Estimated by a model fitted to DFT

Within ML-predicted r2SCAN+rVV10, Mo3Ga(100) (Pm-3n)/Ag(111) (Fm-3m) is found to have a work of separation of 2.79 J/m².

Within ML-predicted r2SCAN+rVV10, P4/nmm Bi2OS2(001) on P21/c Ca3WO6(001) is found to have a work of separation of 1.05 J/m².

As2Se3(010) (P21/c)/TlBiS2(10-14) (R-3m) was studied in ML-predicted r2SCAN+rVV10, where its work of separation equals 0.37 J/m².

Ni3S2(01-12) (R32)/TiSi2(021) (Cmcm) was studied in ML-predicted r2SCAN+rVV10, where its work of separation equals 2.67 J/m².

GeTe(111) (Fm-3m)/MgPdF6(0001) (R-3) was studied in ML-predicted r2SCAN+rVV10, where its work of separation equals 2.08 J/m².

YbSi2(11-20) (P6/mmm)/YPO4(100) (I41/amd) was studied in ML-predicted r2SCAN+rVV10 (remark: this method failed a lab check: work of separation), where its work of separation equals 0.73 J/m².

SnSe(010) (Cmcm)/PbTiO3(100) (Pm-3m) was studied in ML-predicted r2SCAN+rVV10, where its work of separation equals 0.51 J/m².

ZrB12(100) (Fm-3m)/TlCl(110) (Pm-3m) was studied in ML-predicted r2SCAN+rVV10 (remark: this method failed a lab check: work of separation), where its work of separation equals 0.74 J/m².